Calculated results with some random noise added

approximate HSE06 run on 4H-SiC (space group P63mc), F on C's site next to a vacancy of Si finished: (2+/+) charge transition level above the VBM = 0.58 eV
approximate HSE06 run on monoclinic HfO2 (space group P21/c), La on Hf's site next to Sr on Hf's site (remark: the host may rearrange around La_Hf–Sr_Hf(0); the host may rearrange around La_Hf–Sr_Hf(-1)) finished: (0/-) charge transition level above the VBM = 1 eV
approximate HSE06 run on h-BN (space group P63/mmc, hexagonal), pair made of a magnesium atom occupying a boron lattice site and a silicon atom occupying a boron lattice site (remark: the host may rearrange around Mg_B–Si_B(-1)) finished: E_bind (positive = bound) for Mg_B^{-} + Si_B^{0} → (Mg_B-Si_B)^{-} = 1.22 eV
approximate HSE06 run on 2H-MoS2, pair made of a carbon atom occupying a sulfur lattice site and a chlorine atom occupying a sulfur lattice site finished: E_bind (positive = bound) for C_S^{0} + Cl_S^{+} → (C_S-Cl_S)^{+} = -0.41 eV